Properties predicted by machine learning for materials that may not exist (not simulated directly).

Formula & Symmetry & Functional & Hole effective mass in the ab plane [mₑ] \\
\hline
KNaGdTaO5 & P4/nmm & ML-r2SCAN meta-GGA & 1.26 \\
RbBiO$_2$ & R-3c, No. 167 & ML-r2SCAN meta-GGA & 1.67 \\
Na2Ac2Zr3O10 & I4/mmm & ML-r2SCAN meta-GGA & 2.54 \\
Sr$_5$P$_3$H & P6$_3$/mcm, No. 193 & ML-r2SCAN+rVV10 & 0.47 \\
Sr$_2$Fe$_2$B$_4$OsO$_{13}$ & R-3m, No. 166 & ML-r2SCAN+U & 3.9 \\
Cs6RbCa2Be2Cl15 & I-42m & ML-r2SCAN+rVV10 & 7.4 \\
RbGe$_3$NbO$_9$ & P-6c2, No. 188 & ML-r2SCAN meta-GGA & 12.7 \\
Ba$_3$Li$_2$Mg$_7$SiSe$_4$S$_9$ & P-42m, No. 111 & ML-r2SCAN meta-GGA & 1.52 \\
GdBi$_2$O$_4$I & P4/mmm, No. 123 & ML-r2SCAN meta-GGA & 0.62 \\
K3HoSi2O7 & P63/mmc & ML-r2SCAN meta-GGA & 1.60 \\
K2BeBr4 & I-42m & ML-r2SCAN+rVV10 & 2.77 \\
Ce(HPS$_3$)$_2$ & P-3m1, No. 164 & ML-r2SCAN+rVV10 & 1.25 \\
Hf$_2$Ni$_2$InSb & I-42d, No. 122 & ML-r2SCAN meta-GGA & 0.81 \\
SrCd(SeO4)2 & R-3 & ML-r2SCAN+U & 3.3 \\
Cs$_2$K$_3$AgSb$_2$ & R-3m, No. 166 & ML-r2SCAN+rVV10 & 2.48 \\
Cs4SSe & P4/mmm & ML-r2SCAN+rVV10 & 2.76 \\
TlZnCrBr$_6$ & P-31c, No. 163 & ML-r2SCAN+U & 1.12 \\
CsSe & I4$_1$/acd, No. 142 & ML-r2SCAN meta-GGA & 3.2 \\
Sr$_{12}$H$_4$BrN$_6$Cl & R3, No. 146 & ML-r2SCAN meta-GGA & 18.6 \\
Ba$_5$Gd$_8$Mn$_5$SnBi$_2$O$_{27}$ & I4/m, No. 87 & ML-r2SCAN+U & 11.6 \\
Ba$_8$CaP$_6$ & R-3, No. 148 & ML-r2SCAN+rVV10 & 1.28 \\
SrCaZnP$_2$ & I4mm, No. 107 & ML-r2SCAN meta-GGA & 0.43 \\
KCr(NH$_3$)$_6$(ClO$_4$)$_2$Cl$_2$ & R-3, No. 148 & ML-r2SCAN+U+rVV10 & 21.1 \\
Ni$_3$TiSi$_2$(AsO$_4$)$_6$ & R3, No. 146 & ML-r2SCAN+U & 14.9 \\
BeCdSn$_2$As$_4$ & I-4, No. 82 & ML-r2SCAN meta-GGA & 0.310 \\
PbPSe$_2$ & P4/mmm, No. 123 & ML-r2SCAN+rVV10 & 0.38 \\
Mg2PAt & I-42d & ML-r2SCAN+rVV10 & 1.59 \\
Ac$_2$O$_2$Te & P-3m1, No. 164 & ML-r2SCAN meta-GGA & 0.64 \\
Rb$_4$Sr$_3$Li$_2$S$_2$O$_4$ & I4/mmm, No. 139 & ML-r2SCAN meta-GGA & 1.41 \\
LaVRu$_2$W$_2$O$_9$ & P6$_3$/m, No. 176 & ML-r2SCAN meta-GGA & 6.2 \\
BCrO4 & I4122 & ML-r2SCAN+U & 5.7 \\
Tl4Pu3NpS8 & R-3m & ML-r2SCAN+rVV10 & 5.2 \\